At the ML-r²SCAN level, crystalline Pt3In on amorphous ZrO2 (remark: a learned potential made the glass) shows an unrelaxed work of adhesion of 1.16 J/m2.